Surrogate-model predictions for real and hypothetical materials (not first-principles results):

ML-r²SCAN+rVV10 predicts that silicon aluminum calcium oxynitride glass (Si0.62Al0.33Ca0.05O0.714N0.714) (remark: a learned potential made the glass) has a mass density of 2.90 g/cm³.
ML-r²SCAN+rVV10 predicts that Nb-Sn-S glass (30 at.% Sn and 30 at.% S, balance Nb) (remark: a learned potential made the glass) has a mass density of 6.35 g/cm³.
ML-r²SCAN+rVV10 gives La0.56Ta0.3Hf0.14O1.87 glass (remark: a learned potential made the glass) a mass density of 7.29 g/cm³.
ML-r²SCAN+rVV10 gives Si0.8Sr0.09Al0.06B0.05O1.86 glass (remark: a learned potential made the glass) a mass density of 2.46 g/cm³.
ML-r²SCAN+rVV10 gives amorphous La51Si49 oxide (remark: a learned potential made the glass) a mass density of 4.71 g/cm³.
ML-r²SCAN+rVV10 predicts that Si0.76Ta0.24O2.12 glass (remark: a learned potential made the glass) has a mass density of 3.53 g/cm³.
ML-r²SCAN+rVV10 predicts that amorphous Ge12Se71Te17 (remark: a learned potential made the glass) has a mass density of 4.53 g/cm³.
ML-r²SCAN+rVV10 gives amorphous Si69Cu24Al7 oxynitride with 59% N (remark: a learned potential made the glass) a mass density of 3.29 g/cm³.
ML-r²SCAN+rVV10 predicts that amorphous Ta12Se45Te43 (remark: a learned potential made the glass) has a mass density of 5.48 g/cm³.
ML-r²SCAN+rVV10 gives Ge0.75Ti0.25Ox glass (remark: a learned potential made the glass) a mass density of 3.65 g/cm³.
ML-r²SCAN+rVV10 predicts that amorphous Hf14As18Se68 (remark: a learned potential made the glass) has a mass density of 5.31 g/cm³.
ML-r2SCAN meta-GGA gives glassy Co0.73Sc0.2Zr0.07 (remark: a learned potential made the glass) a mass density of 7.03 g/cm³.
ML-r²SCAN+rVV10 gives W0.42Hf0.33Ta0.25O2.54 glass (remark: a learned potential made the glass) a mass density of 6.78 g/cm³.
ML-r2SCAN meta-GGA gives glassy Fe0.77B0.18Sc0.05 (remark: a learned potential made the glass) a mass density of 7.00 g/cm³.
ML-r²SCAN+rVV10 predicts that Zn0.51Sn0.4Si0.09O1.49 glass (remark: a learned potential made the glass) has a mass density of 5.81 g/cm³.
ML-r²SCAN+rVV10 gives Bi0.4Pb0.37Ba0.23O1.2 glass (remark: a learned potential made the glass) a mass density of 7.39 g/cm³.
ML-r2SCAN meta-GGA gives glassy Co0.58Al0.37P0.05 (remark: a learned potential made the glass) a mass density of 6.32 g/cm³.
ML-r²SCAN+rVV10 gives Zr0.75Hf0.16Ba0.09O1.91 glass (remark: a learned potential made the glass) a mass density of 6.06 g/cm³.
ML-r²SCAN+rVV10 predicts that Al0.61Lu0.25Y0.14Ox glass (remark: a learned potential made the glass) has a mass density of 5.19 g/cm³.
ML-r²SCAN+rVV10 predicts that Mg0.6Ta0.4O1.6 glass (remark: a learned potential made the glass) has a mass density of 5.99 g/cm³.
ML-r2SCAN meta-GGA gives glassy Ti0.64Si0.28W0.08 (remark: a learned potential made the glass) a mass density of 5.54 g/cm³.
ML-r²SCAN+rVV10 predicts that amorphous Ge42Se36Te22 (remark: a learned potential made the glass) has a mass density of 4.90 g/cm³.
ML-r2SCAN meta-GGA predicts that P0.48Fe0.44W0.08 glass (remark: a learned potential made the glass) has a mass density of 7.09 g/cm³.
ML-r2SCAN meta-GGA gives glassy Fe0.59Zn0.24Co0.09P0.08 (remark: a learned potential made the glass) a mass density of 7.56 g/cm³.